Estimated by a model fitted to DFT

surrogate r2SCAN+rVV10 run on tetragonal NbAs(103) on a tetragonal InBi(001) substrate finished: work of separation = 0.71 J m-2
surrogate r2SCAN+rVV10 run on Pnma YCrO3(001) on Pnnm FeP2(001) finished: work of separation = 1.95 J m-2